Surrogate-model predictions

Task: estimate the ML-hybrid DFT (HSE06) result for the $\mathrm{Y_{Si}}$–$\mathrm{F_{i}}$ complex in α-quartz SiO$_2$ in P3$_2$21 (remark: shallow levels aren't counted).
Answer: (+/0) CTL above the VBM 0.98 eV